Machine-learning estimates, not calculations

cubic ZrIr3 (111)/rhombohedral Fe2O3 (01-12) interface | ML-predicted r2SCAN+rVV10 (remark: this method failed a lab check: work of separation) | interface separation energy 2.43 J m-2